Surrogate-model predictions for materials that may not exist (not first-principles results):

Calculations on CoTi2WN5 in P3m1 with ML-r²SCAN yield a resistivity at 300 K of 97 μΩ cm.
With ML-r²SCAN, we obtain for CsV2O4(ClO3)3 in Ima2 a hole mass of 6.5 m_e.
Calculations on a-SiO2/(W,C)Ox/a-HfO2 (W:C = 75:25 in the interlayer) with ML-r²SCAN (remark: a learned potential made the glass; this method failed a lab check; the HfO2 is largely crystalline) yield a threshold shift of -0.266 V.
With ML-HSE06 + SOC, we obtain for an AlP1−xSbx (x = 0.25)/In0.4375Al0.5625As0.75P0.25 heterostructure, coherently strained to (001)-oriented InAs (remark: this method failed a lab check) a hole barrier from the first layer into the second of 0.14 eV.